| Compound | Symmetry | Method | Result |
|---|---|---|---|
| AuFrSe2 | P4/mbm | ML-r2SCAN | electron band mass 0.8 mₑ |
| CuMg2InS4 | I-42m | ML-r²SCAN+rVV10 | Tr(κL)/3 of the isotopically pure material at 300 K (BTE, r2SCAN functional) 8 W m⁻¹ K⁻¹ |
| Sc4InAgSe8 | C2 | ML-r²SCAN+rVV10 | ΔEf -1.5 eV/atom |
| Al3In2Ru15 | F-43m | ML-r2SCAN | room-temperature resistivity 86 μΩ-cm |